Formula & Symmetry & Functional & Static relative permittivity \\
\hline
PdSi3P4 & I-42m & ML-r²SCAN & 19.3 \\